{"compound": "Hf2TaGa", "space_group": "P4/mmm", "method": "ML-r²SCAN", "absorption cross section per unit volume of a small sphere in water from 700 to 1350 nm [μm²/μm³]": 6.19}
{"compound": "Pd4Hf3Ge", "space_group": "#229", "method": "ML-r²SCAN", "absorption cross section per unit volume of a small sphere in water from 700 to 1350 nm [μm²/μm³]": 5.55}